Task: estimate the ML-r²SCAN+rVV10 result for amorphous In44Zn35Si12Cu9 oxide (remark: a learned potential made the glass).
Answer: ρ 5.85 g/cm3

Task: estimate the ML-HSE06 + SOC result for the AlxGa1−xSb (x = 0.375)/ZnTe interface, pseudomorphic on Zn0.5Cd0.5Te(001) (remark: this method failed a lab check).
Answer: conduction band lineup (ZnTe measured from Al0.375Ga0.625Sb) 0.33 eV

Task: estimate the ML model of the study of a defect (r²SCAN, against HSE06's band edges) result for Mg in an interstitial position in cubic CaO4Sr3 in Pm-3m (remark: further charges may be stable).
Answer: ΔEf of the defect at midgap under optimal growth conditions for its formation 0.96 eV

Q: What does ML-r²SCAN+rVV10 give for a film of F-43m GaAs(110) on I-43d Th3P4(110) (remark: this method failed a lab check)?
A: The interfacial work of separation is 1.22 J m⁻².

Q: What does ML-r²SCAN give for orthorhombic O3RbV in Pbcm (remark: without LO-TO splitting)?
A: The highest phonon wavenumber at q = 0 (without LO–TO splitting) is 990 cm⁻¹.

Q: What does an ML model of a dielectric-dependent hybrid + SOC give for the YInO3/BaxSr1−xHfO3 (x = 0.5) interface, pseudomorphic on PbHfO3(001) (remark: this method failed a lab check)?
A: The valence band lineup (YInO3 measured from Ba0.5Sr0.5HfO3) is 0.59 eV.

Task: estimate the ML-r²SCAN result for the tetragonal PoZr3 (001) surface in I-4.
Answer: surface formation energy 1.21 J m⁻²

Task: estimate the ML-r²SCAN+rVV10 result for monoclinic NSbTe in P2_1/c.
Answer: average electron effective mass 0.44 m0